These calculated values have been blurred a little, so none is exact.

With exchange and correlation described by approximate r2SCAN+rVV10 with HSE06 band edges, the hole barrier from the lower sheet into the upper for the 2D heterostructure MgAl2Se4/GeS (remark: this method failed a lab check: barrier for holes) is -0.16 eV.
For a Σ17(410) Cu grain boundary co-doped with C (interstitial site 2 + open substitutional site) and S (tight substitutional site), approximate LDA (VASP, on a learned potential's structure, mesh ang: 32) gives the segregation energy per defect as -1.1 eV.
Note on Pm-3m YMg(111) on C2/c Nb2O5(100) (remark: this method failed a lab check: a barrier's change between two metals on one substrate): hole barrier with approximate r2SCAN+rVV10 with HSE06 band edges is 3.5 eV.
We consider V_O-mediated Cl_O diffusion in rutile GeO2 (P4_2/mnm, 1+ charge state), for which the approximate HSE06 migration barrier (in all three dimensions) is 4.80 eV.
The short answer is that the approximate HSE06 binding energy (positive if they attract) (Al_Ge(0) + Y_Ge(+2) → Al_Ge–Y_Ge(+2)) for the Y_Ge–Al_Ge pair in alpha-quartz GeO2 (P3_121) (remark: Al_Ge–Y_Ge can rearrange into a lower defect; the host may rearrange around Al_Ge–Y_Ge(+2); Y_Ge can rearrange into a lower defect; the host may rearrange around Y_Ge(+2); a lower state of Y_Ge(+2) may be missing) is about 0.53 eV.
For the N_O–In_Sn pair in rutile O2Sn (P4_2/mnm) (remark: In_Sn–N_O(+4) may not be converged), approximate HSE06 gives the transition level above valence band (+4/+3) as about 0.89 eV.
[approximate r2SCAN] The migration barrier (in all three dimensions) for silicon diffusing interstitially in fluorite-type CaF2 (Fm-3m, neutral charge state) is 0.5 eV.
We consider the V_La–F_O pair in rhombohedral AlLaO3, for which the approximate r2SCAN binding energy (positive if they attract) (F_O(+1) + v_La(-3) → F_O–v_La(-2)) is about 0.19 eV.
Applied to trigonal SrMg2N2(10-11) on top of tetragonal BiOI(001), approximate r2SCAN+rVV10 with HSE06 band edges gives the conduction offset (film less substrate) as 3.1 eV.
[approximate r2SCAN] The segregation energy (from the interior of Ge) for indium occupying the germanium site at the interface of GaAs grown on (110)-oriented germanium (1.46×10¹⁴/cm²) is about -0.2 eV.
Approximate HSE06 predicts the top of the highest hop in which the guest moves for B migration by the vacancy mechanism in GaAs (F-43m, zinc-blende, on Ga's site, paired with a vacancy of Ga, charge -3) to be 3.51 eV.
The approximate HSE06 prediction for the top of the highest hop in which the guest moves of V_N-mediated C_N diffusion in β-N4Si3 (P6_3/m, neutral charge state) (remark: In r2SCAN a form with the empty site further from the guest, or the host further rearranged, lies up to 0.4 eV below the lowest compact form; The program warned of excitonic_instability at the lowest form or on the highest hop, so an electronic state may not be the lowest; At the highest saddle the closed shell isn't the lowest electronic state) is 5.45 eV.
Result for O_As in zincblende AlAs, approximate HSE06 level, transition level above valence band (+1/0): 1.49 eV.
